Values estimated by a neural network for possibly hypothetical materials (not calculations).

crystalline Y3PtN4 gate electrode on a-Al2O3, interfacial oxygen 7 nm⁻² by ML-r²SCAN (remark: a learned potential made the glass; this method failed a lab check) => EWF 4.65 eV
a-Tb0.7Si0.3O1.65/single-layer WSe2 interface by ML-r2SCAN with hybrid band edges (remark: a learned potential made the glass; this method failed a lab check; 4f levels left out) => conduction band step from WSe2 to Tb0.7Si0.3O1.65 2.50 eV
Si0.64Zr0.31B0.05OxNy glass (N/(N+O) = 0.51) by ML-r2SCAN with HSE06's shift (remark: a learned potential made the glass; this method failed a lab check) => predicted Tauc gap 3.67 eV
PbZrO4 (space group P2/c) by ML-HSE06 => high-frequency dielectric constant 4.88
double-layer CoO2 by ML-r2SCAN+rVV10 (remark: this method failed a lab check) => ideal work of separation 0.376 J m⁻²
amorphous niobium-germanium (91 at.% Nb and 9 at.% Ge) by ML-r2SCAN+rVV10 (remark: a learned potential made the glass) => Young's modulus 114 GPa
TiIrZn3 (space group P2_1/m), (001) surface plane by ML-r²SCAN => WF 4.31 eV
Si0.15625Ge0.75Sn0.09375/GeSn (Sn content 3.125%) heterostructure, coherently strained to (001)-oriented GaAs by ML-HSE06 + SOC (remark: this method failed a lab check) => valence band step from Ge0.96875Sn0.03125 to Si0.15625Ge0.75Sn0.09375 -0.02 eV
CrB-type NbB (111) with an AgMg (110) overlayer by ML-r2SCAN+rVV10 (remark: this method failed a lab check) => work of separation W_sep 2.55 J m⁻²
Na4Li5CuGeO7 (space group P-1) by ML-r²SCAN => E_f -1.80 eV/atom
LaAg2YO2S2 (space group P4mm) by ML-r²SCAN => total (electronic + ionic) dielectric constant 26.5
NaFePtO4 (space group Imma) by ML-r²SCAN => E_f -1.33 eV/atom
MgSrS2 (space group Pna2_1), interstitial H atom (H(i)) by ML-r2SCAN+rVV10 with HSE06 band edges (remark: further charges may be stable) => transition level ε(+1/0) measured from the VBM 2.30 eV
In0.0625Al0.75Ga0.1875N/Cd0.125Zn0.875O on ZnO(0001) by ML-HSE06 + SOC (remark: this method failed a lab check) => valence band step from Cd0.125Zn0.875O to In0.0625Al0.75Ga0.1875N -0.45 eV
AsPRu2Pb2O7 (space group I4mm) by ML-r²SCAN => E_f -1.44 eV/atom
Na8Fe4Ir27Rh9 (space group Pm-3m) by ML-r²SCAN => plasma frequency 3.26 eV